Predictions of a model fitted to DFT for known or invented materials (not first-principles results)

## I-42m Cu2ZnGeSe4(101) on Fm-3m PbS(100)
ML-r²SCAN+rVV10 results
remark: this method failed a lab check
work of separation: 0.5 J/m²

## LaCd (100) covered by Si2N2O (100)
ML-r²SCAN+rVV10 results
remark: this method failed a lab check
work of separation: 3.7 J/m²